{"compound": "Zn0.125Cd0.875Se/In0.5Ga0.5As on InP(001)", "method": "ML-HSE06 + spin-orbit coupling", "remark": "this method failed a lab check", "conduction band lineup (In0.5Ga0.5As measured from Zn0.125Cd0.875Se) [eV]": 0.0}
{"compound": "GaAs0.625Sb0.375/In0.8125Al0.1875P on InP(110)", "method": "ML-HSE06 + spin-orbit coupling", "remark": "this method failed a lab check", "conduction band lineup (In0.8125Al0.1875P measured from GaAs0.625Sb0.375) [eV]": 0.2}
{"compound": "AlSb0.875As0.125/Al0.3125In0.6875As heterojunction, coherently strained to (001)-oriented InP0.75Sb0.25", "method": "ML-HSE06 + spin-orbit coupling", "remark": "this method failed a lab check", "conduction band lineup (In0.6875Al0.3125As measured from AlAs0.125Sb0.875) [eV]": -0.9}
{"compound": "GaAs/Ga0.3125In0.6875P heterojunction, coherently strained to (001)-oriented InP", "method": "ML-HSE06 + spin-orbit coupling", "remark": "this method failed a lab check", "conduction band lineup (In0.6875Ga0.3125P measured from GaAs) [eV]": 0.2}